formula; theory; unrelaxed W_sep [J m⁻²]
monolayer ZrS2 on Hf(0001); ML-r2SCAN+rVV10; 3.24